# Properties predicted by machine learning for known or invented materials (not simulated directly)

Formula; Symmetry; Case; Theory; Remark; Result
CsV3TeS2; P21/m; -; ML-r²SCAN+D4; -; magnetization 0.00 T
Ba₃GdIrO₆; R3̄c; at 300 kelvin; ML-r2SCAN; -; phonon thermal diffusivity 2.3 mm²/s
Ga₄Ir₃La₂Pt; P4̄m2; -; ML-r2SCAN; -; volume per atom 19 A^3/atom
Al₄Cr₃Mn; P4/mmm; -; ML-r2SCAN; probably metallic, and in good metals electrons carry most of the heat; minimal lattice thermal conductivity (k_min) 1.3 W/(m K)